Estimates, from a fitted model

Columns: ML-estimated formation energy [eV/atom]; ML-estimated shear modulus G [GPa]; ML-estimated bulk modulus K [gigapascals]; ML-estimated average atomic volume [Å^3]; ML-estimated highest optical phonon frequency [cm⁻¹]
Rb2LaTePdCl5 -1.9, 9.5, 21.6, 31.3, 310
cubic NiLiN (F-43m) -0.26, 45.7, 87, 11.32, 780
LiBaN -0.57, 18.6, 42.6, 20.0, 620
zirconium(IV) bromide (ZrBr4) -1.6, 6.2, 10.6, 33.3, 290
tetragonal YBrO (P4/nmm) -3.3, 27.6, 44.3, 20.1, 530
La5AgO8 -3.3, 51, 114, 16.33, 590
Pd16O7 -0.31, 39.2, 172, 12.89, 490
ReH4S4N -0.27, 7.5, 12.9, 16.23, 2400
Ce0.3La0.7Te1.85 -1.6, 26.4, 56, 31.6, 160
TiGd2O5 -3.7, 65, 132, 14.03, 790
AuCo 0.10, 53, 169, 14.13, 210
dipotassium diselenide (K2Se2) -1.1, 8.7, 18.3, 35.3, 250
cerium diphosphide (CeP2) -1.2, 48.9, 79, 21.4, 380
TeMoO6 -1.5, 76, 69, 12.27, 940
Cd3V2O8 -2.0, 35.6, 100, 12.93, 880
ZrSn -0.69, 51, 105, 22.4, 220
Pt0.97S1.96Sc0.04 -0.41, 34.3, 49.0, 18.48, 360
Al3NdBa2O8 -3.5, 48.0, 97, 15.15, 870
beryllium carbonate (BeCO3) -2.2, 59, 79, 8.94, 1600
Cs0.03Rb0.97ScO2 -3.0, 61, 100, 14.92, 560
PdIr 0.07, 120, 266, 14.26, 200
monoclinic SrAs6 (P2_1/m) -0.34, 18.1, 31.2, 25.5, 280
Hg3TiCs2Br9Cl3 -1.2, 6.3, 13.1, 33.3, 330
YNaRb2Cl6 -2.5, 10.6, 19.8, 29.7, 290